Calculated results with some random noise added

approximate HSE06 predicts that Sn on Si's site next to interstitial H in silicon has a thermodynamic charge transition level (+1/-1) from the valence band of 0.7 eV.
approximate HSE06 gives H at an interstitial site with a single F atom replacing O as its nearest neighbour in θ-Al2O3 a +2/0 level, VBM-referenced of 3.77 eV.
approximate HSE06 gives Al on Ge's site next to Y on Ge's site in α-quartz GeO2 in P3121 (remark: Al_Ge–Y_Ge can rearrange into a lower defect; the host may rearrange around Al_Ge–Y_Ge(+2)) a ε(+2/0) above the valence band maximum of 0.46 eV.
approximate HSE06 gives Y in place of one Hf atom beside substitutional Al on the Hf sublattice in polar orthorhombic HfO2 (remark: the host may rearrange around Al_Hf–Y_Hf(+2); the host may rearrange around Al_Hf–Y_Hf(+1)) a position of the +2/+1 level above the VBM of 0.21 eV.
approximate HSE06 predicts that a vacancy of C next to interstitial H in 4H-SiC has a transition level above valence band (+3/+1) of 0.72 eV.
approximate HSE06 predicts that a vacant Ga site directly beside the O-on-N substitution in wurtzite GaN has a ε(+1/0) referenced to the valence band edge of 0.97 eV.
approximate r2SCAN predicts that Ge(Ta) diffusing via V(Ta) in rock-salt TaC (remark: The lowest form has the vacancy as far from the guest as the definition allows, so they may repel, and be kept together only by the definition) has an energy barrier for diffusion (excluding formation) (in all three dimensions) of 4.13 eV.
approximate HSE06 predicts that the +2 state of interstitial Ta atoms in Si2N2O (orthorhombic, unpaired electrons: 3) has a migration barrier (along [0 0 1]) of 1.15 eV.
approximate r2SCAN predicts that the interstitial He atom in NiSi (orthorhombic) has an activation energy for migration (along [0 1 0]) of 0.7 eV.
approximate r2SCAN gives Ga_int in the +3 charge state in LaAlO3 (rhombohedral) a rate-limiting migration barrier (along [1 2 -1]) of 0.61 eV.
approximate HSE06 predicts that an empty O lattice site and the Zr vacancy side by side in zircon-type ZrSiO4 has an energy of the 0/-2 transition below the conduction band bottom of 4.69 eV.
approximate r2SCAN predicts that Ar atom at an interstitial site in charge state 0 in InGaAs2 (ordered zinc-blende) (remark: In r2SCAN, at the highest saddle, a mostly filled level lies 0.19 eV above the host's conduction edge, so with that method's gap the defect may not hold this charge there) has a diffusion barrier (within the (0 0 1) plane) of 1.16 eV.